- Zn3BiAlSe6 [R3, no. 146]: ML-r2SCAN and r2SCAN+rVV10 static ε_r 12.8
- interface between CuAu (101) and yttrium disilicate (110): ML-r2SCAN+rVV10 with HSE06 band edges Schottky barrier to the conduction band 2.89 eV
- Gd2Ta2O7Br2 [C2/m, no. 12]: ML-DFT (r2SCAN) electron effective mass m* 3.1 m_e
- LaYPd5Ga2 [P4/mmm, no. 123]: ML-DFT (r2SCAN) ħω_p 4.12 eV
- Ba2InPaS6 [P21/c], Ba vacancy: ML-r2SCAN with HSE06 band edges (remark: further charges may be stable) (0/-1) level relative to the valence band maximum 0.63 eV
- W [Im-3m, no. 229], dilute Mo impurity: ML-DFT (r2SCAN) enthalpy of solution from the pure element -0.11 eV
- Ta [Im-3m], dilute Te solute: ML-DFT (r2SCAN) enthalpy of solution from the pure element 0.18 eV
- Mn5CrO8 [C2/m, no. 12]: ML-r2SCAN+U shear modulus 54 GPa
- magnesium ditelluride (110) (Pa-3) on a zinc metasilicate (110) (C2/c) substrate: ML-r2SCAN+rVV10 (remark: this method failed a lab check) work of separation 0.92 J/m2
- amorphous Al63Ta34Si3 oxide: an ML model of a learned potential specific mass 4.87 g cm⁻³
- V5Ru6As [Immm, no. 71]: ML-DFT (r2SCAN) K_0 258 GPa
- MgVSi2O6 [P21/c, no. 14], (1 0 -2) surface: ML-DFT (r2SCAN) E_vac − E_VBM 3.71 eV